Machine-learning estimates, not calculations

Q: What does surrogate HSE06 hybrid DFT give for a substitutional O dopant next to a substitutional Co dopant (OC–CoC) in cubic diamond (C)?
A: The binding energy (positive if they attract) (Fermi level at mid-gap) is 4.15 eV.

Task: estimate the ML-estimated HSE06 hybrid DFT result for the Si vacancy next to Fe substituting for Si (VSi–FeSi) in β-Si3N4.
Answer: binding energy (positive if they attract) (Fermi level at the conduction band's bottom) -2.47 eV

Q: What does ML-predicted HSE06 hybrid DFT give for interstitial K next to F substituting for As (K_{i}–F_{As}) in cubic BAs?
A: The binding energy (positive if they attract) (F_As(-2) + K_i(+1) → F_As–K_i(-1)) is 2.18 eV.

Q: What does ML-HSE06 hybrid DFT give for S substituting for O next to F substituting for O (SO–FO) in anatase TiO2 (I41/amd, no. 141)?
A: The binding energy (positive if they attract) (F_O(+1) + S_O(+2) → F_O–S_O(+3)) is 0 eV.